formula  symmetry  functional  predicted E_g [eV]
monoclinic AlMnRaF₇  C2/c, no. 15  ML-HSE06  5.98